Estimated by a model fitted to DFT

formula  functional  remark  work of separation [J/m²]
Fm-3m Ir(110) on I4/mcm TiSb2(110)  ML-r2SCAN+rVV10  -  4.04
P6322 Ni3N(0001) on P-3m1 NiTe2(0001)  ML-r2SCAN+rVV10  -  2.25
CuGaS2(110) [I-42d]/LiTa3O8(110) [C2/c] interface  ML-r2SCAN+rVV10  -  0.51
CoGa(110) [Pm-3m]/KHoS2(10-14) [R-3m] interface  ML-r2SCAN+rVV10  this method failed a lab check: work of separation  1.07
Pm-3n Mo3Ge(110) on Aea2 Si2CN4(100)  ML-r2SCAN+rVV10  this method failed a lab check: work of separation  2.38
P63/mmc Ru(10-11) on Pnma NiGe(101)  ML-r2SCAN+rVV10  -  4.21
W2B(211) [I4/mcm]/ZrSiSe(001) [P4/nmm] interface  ML-r2SCAN+rVV10  -  1.54
Nb5B6(010) [Cmmm]/Zr2Si(101) [I4/mcm] interface  ML-r2SCAN+rVV10  -  4.11
MoSi2(101) [I4/mmm]/WSe2(0001) [P6_3/mmc] interface  ML-r2SCAN+rVV10  this method failed a lab check: work of separation  0.43
Im-3m Ta(110) on P4/nmm TaMoN(001)  ML-r2SCAN+rVV10  -  3.05
PdHg(101) [P4/mmm]/In6S7(001) [P2_1/m] interface  ML-r2SCAN+rVV10  this method failed a lab check: work of separation  0.63
F-43m GaAs(111)A on P-3m1 SrMg2As2(0001)  ML-r2SCAN+rVV10  -  0.95
Fm-3m La(111) on I41md NbAs(001)  ML-r2SCAN+rVV10  -  3.38
Ba2HfS4(001) [I4/mmm]/Na3OCl(100) [Pm-3m] interface  ML-r2SCAN+rVV10  -  0.67
P-1 CaGe2O5(10-1) on P42/mnm MnF2(100)  ML-r2SCAN+rVV10  -  1.1
P-3m1 Ge2Sb2Te5(0001) on P63mc ZnS(10-10)  ML-r2SCAN+rVV10  -  0.26
Nb(100) [Im-3m]/Re(10-10) [P6_3/mmc] interface  ML-r2SCAN+rVV10  -  5.07
W(110) [Im-3m]/InAs(100) [F-43m] interface  ML-r2SCAN+rVV10  this method failed a lab check: work of separation  2.82
Ta2Ni(211) [I4/mcm]/Hf2S(0001) [P6_3/mmc] interface  ML-r2SCAN+rVV10  -  4.28
Ti2GaN(0001) [P6_3/mmc]/MoS2(0001) [P6_3/mmc] interface  ML-r2SCAN+rVV10  this method failed a lab check: work of separation  2.15
Rh(001) coating on GaN(10−10)  ML-r2SCAN+rVV10  this method failed its lab check  2.92
Li(110) [Im-3m]/C(110) [Fd-3m] interface  ML-r2SCAN+rVV10  this method failed a lab check: work of separation  2.48
TaNi2(110) [I4/mmm]/Hf2S(0001) [P6_3/mmc] interface  ML-r2SCAN+rVV10  -  4.36
Zr2Si(211) [I4/mcm]/Ni2Ge(001) [Pnma] interface  ML-r2SCAN+rVV10  -  4.05